Values estimated by a neural network (not calculations)

compound	symmetry	method	spin-splitting strength α in the conduction band [eV Å]
KYTl2Cl6	R3, rhombohedral	ML-r2SCAN + spin-orbit coupling	0.610
Cs2TlBiBr6	Fm-3m, cubic	ML-r2SCAN + spin-orbit coupling	0.000